RhPb2 on 4H-SiC(000-1)
functional: ML-r²SCAN with HSE06 band edges
remark: this method failed a lab check
Schottky barrier Φn: 1.4 eV

film of LaIr₅ on InGaP₂(110)
functional: ML-r²SCAN with HSE06 band edges
remark: this method failed a lab check
Schottky barrier Φn: 0.8 eV

film of AuGa on InGaP₂(001)
functional: ML-r²SCAN with HSE06 band edges
remark: this method failed a lab check
Schottky barrier Φn: 1.0 eV

film of Zr₂Ga on gallium nitride (0001̄)
functional: ML-r²SCAN with HSE06 band edges
remark: this method failed a lab check
Schottky barrier Φn: 0.8 eV